| compound | functional | remark | ΔEc (second layer relative to the first layer) [eV] |
|---|---|---|---|
| junction between β-Al0.75In0.5Ga0.75O3 and β-Al1.5In0.25Ga0.25O3, (−201) orientation, at the in-plane lattice constant of β-Al0.25In0.25Ga1.5O3 | an ML model of a dielectric-dependent hybrid + spin-orbit coupling | this method failed a lab check | 0.72 |
| Ba0.5Pb0.5ZrO3/SrZrO3 on PbZr0.25Ti0.75O3(001) | an ML model of a dielectric-dependent hybrid + spin-orbit coupling | this method failed a lab check | 0.77 |